Properties predicted by machine learning for materials that may not exist (not calculations):

| formula | space group | system | method | remark | result |
|---|---|---|---|---|---|
| HfS2 monolayer in contact with NbSe2 | - | - | ML-r2SCAN+rVV10 with HSE06 band edges | this method failed a lab check | n-SBH 0.83 eV |
| RbCrTeO6 | #2 | - | ML-r²SCAN | - | E_f -1.60 eV per atom |
| TaO2 | P21/c | (110) surface | ML-r²SCAN | - | ionisation energy 4.09 eV |
| ZnGa4 | P4/mmm | - | ML-r²SCAN | - | bulk elastic modulus 61 GPa |